# ML estimates for real and hypothetical materials (not first-principles results)

With ML-r²SCAN+rVV10 with HSE06 band edges, we obtain for Cu (111) on CaZrO3 (001) (orthorhombic perovskite type) a Schottky barrier to the conduction band of 1.91 eV.

With ML-r²SCAN, we obtain for Pt8Al2Ge in C2/m a plasma energy of 3.84 eV.